Surrogate-model predictions for real and hypothetical materials (not first-principles results)

1. HfWO4 (Pnna): ML-HSE06 predicted energy band gap 1.1 eV
2. MnCrAsH₉C₁₆O₉ (P1̄, no. 2): ML-HSE06 predicted energy band gap 3.3 eV
3. NaZnTaO₄ (Imma, no. 74): ML-G0W0 with spin-orbit coupling predicted energy band gap 5.2 eV
4. Li3TlBr2O6 (P-31m): ML-HSE06 predicted energy band gap 3.3 eV
5. ordered BaHf₀.₅Zr₀.₅S₃ (Fm3̄m, no. 225): ML-HSE06 predicted energy band gap 1.4 eV
6. Tl₂Sr₂Ba₂Mg₃Ge₄Se₁₆ (I4̄2d, no. 122): ML-HSE06 predicted energy band gap 2.6 eV
7. Rb2ZnSnTe4 (I-42m): ML-HSE06 predicted energy band gap 1.4 eV
8. LaTaBi₂ (I4/mmm, no. 139): ML-HSE06 predicted energy band gap 0.0 eV
9. Ba2Mo3O10 (C2/m): ML-HSE06 predicted energy band gap 1.1 eV
10. Ra₂BaUO₆ (P1̄, no. 2): ML-HSE06 predicted energy band gap 4.0 eV
11. SmCrMo₄O₁₅ (P1, no. 1): ML-HSE06 (remark: 4f levels left out) predicted energy band gap 3.7 eV
12. PtCuIn (F4̄3m, no. 216): ML-HSE06 predicted energy band gap 0.0 eV
13. Cr4(As4O13)(AsO4)(As2O7) (P-1): ML-HSE06 predicted energy band gap 0.6 eV
14. Bi24CrGa7Te48 (Cm): ML-HSE06 predicted energy band gap 0.7 eV
15. C₂SiS₃ (Pnnm, no. 58): ML-HSE06 predicted energy band gap 2.4 eV
16. Sr₂BiCoO₅ (Cmc2₁, no. 36): ML-HSE06 predicted energy band gap 2.6 eV
17. Rb₄Zr₅H₆C₅O₂₅ (P1, no. 1): ML-HSE06 predicted energy band gap 5.6 eV
18. Mg₃SbGaS₃ (P2₁/c, no. 14): ML-HSE06 predicted energy band gap 1.7 eV
19. BaAuCu (P63/mmc): ML-HSEsol predicted energy band gap 0.0 eV
20. Mg₂ScCr₃S₈ (C2/m, no. 12): ML-HSE06 predicted energy band gap 2.5 eV
21. Dy₃InS₆ (P1̄, no. 2): ML-DD-RSH-CAM (remark: 4f levels left out) predicted energy band gap 3.0 eV
22. ordered Na₀.₅Li₀.₅H₂N (P1̄, no. 2): ML-GW (G0W0@r2SCAN) predicted energy band gap 5.6 eV
23. RbZn₂PuO₅ (P1̄, no. 2): ML-HSE06 predicted energy band gap 2.8 eV
24. Ba5Sr5As4S4 (I41/amd): ML-HSE06 predicted energy band gap 1.3 eV